Estimated by a model fitted to DFT

According to ML-predicted r²SCAN+rVV10, the CdF2(110)/BiGaO3(001) interface has a work of separation per unit area of 1 J m-2.
At the ML-predicted r²SCAN+rVV10 level, the Y3Ge5(010)/RuAl(111) interface shows a work of separation per unit area of 4 J m-2.
According to ML-predicted r²SCAN+rVV10, P63/mmc Cr2AlC(0001) on Pm-3m Ni3Si(111) has a work of separation per unit area of 5.2 J m-2.
At the ML-predicted r²SCAN+rVV10 level, the ZrS(001)/NaCl(100) interface (remark: this method failed a lab check: work of separation) shows a work of separation per unit area of 0.3 J m-2.
At the ML-predicted r²SCAN+rVV10 level, P42/nmc HfO2(101) on Immm CsS(011) shows a work of separation per unit area of 0.4 J m-2.
According to ML-predicted r²SCAN+rVV10, the RuB2(100)/Cu2HgSiTe4(103) interface (remark: this method failed a lab check: work of separation) has a work of separation per unit area of 1.5 J m-2.
According to ML-predicted r²SCAN+rVV10, the YGa2(10-11)/CaTiO3(010) interface (remark: this method failed a lab check: work of separation) has a work of separation per unit area of 1.4 J m-2.
According to ML-predicted r²SCAN+rVV10, the CuBr(110)/Ca2SnO4(101) interface has a work of separation per unit area of 0.7 J m-2.
According to ML-predicted r²SCAN+rVV10, the Th(110)/TiGe2(001) interface has a work of separation per unit area of 2.4 J m-2.
According to ML-predicted r²SCAN+rVV10, the MnPt(001)/TaN(10-10) (P-6m2) interface has a work of separation per unit area of 3.5 J m-2.
At the ML-predicted r²SCAN+rVV10 level, the LaSeF(10-10)/RbI(100) interface shows a work of separation per unit area of 0.2 J m-2.
At the ML-predicted r²SCAN+rVV10 level, the Hf3AlN(010)/PdCu3(110) interface shows a work of separation per unit area of 4.5 J m-2.
At the ML-predicted r²SCAN+rVV10 level, the NaH(100)/BaMg2Bi2(0001) interface shows a work of separation per unit area of 0.5 J m-2.
At the ML-predicted r²SCAN+rVV10 level, the Mo3Ge(100)/YCu5(10-10) interface shows a work of separation per unit area of 3.4 J m-2.
At the ML-predicted r²SCAN+rVV10 level, the VNi3(112)/ZrSi2(010) interface shows a work of separation per unit area of 4.9 J m-2.
According to ML-predicted r²SCAN+rVV10, the V3B2(100)/CuCrO2(11-20) interface (remark: this method failed a lab check: work of separation) has a work of separation per unit area of 3.2 J m-2.
At the ML-predicted r²SCAN+rVV10 level, the V(100)/Pb2ZrTiO6(110) [perovskite (100)] interface (remark: this method failed a lab check: work of separation) shows a work of separation per unit area of 3.1 J m-2.
According to ML-predicted r²SCAN+rVV10, Sc(0001) on CaTiO3(001) (orthorhombic perovskite structure) (remark: this method failed a lab check: a work of adhesion's change between two substrates) has an interface separation energy of 2.6 J m-2.
According to ML-predicted r²SCAN+rVV10, the Cs2SnCl6(111)/CaZn2P2(0001) interface has a work of separation per unit area of 0.3 J m-2.
At the ML-predicted r²SCAN+rVV10 level, the CaAg(010)/monoclinic ZrO2(110) interface (remark: this method failed a lab check: work of separation) shows a work of separation per unit area of 1.1 J m-2.
According to ML-predicted r²SCAN+rVV10, Fm-3m Ir(110) on P6/mmm YbSi2(10-11) has a work of separation per unit area of 4.7 J m-2.
At the ML-predicted r²SCAN+rVV10 level, I-42d ZnGeAs2(110) on F-43m ErAuSn(110) shows a work of separation per unit area of 1.6 J m-2.
At the ML-predicted r²SCAN+rVV10 level, Nb(110)/B-terminated NbB2(0001) (remark: this method has passed no lab check, and failed one on pairs that react) shows an interface separation energy of 6.2 J m-2.
According to ML-predicted r²SCAN+rVV10, Pm-3m HfIr3(100) on Fm-3m Ag(111) has a work of separation per unit area of 3.3 J m-2.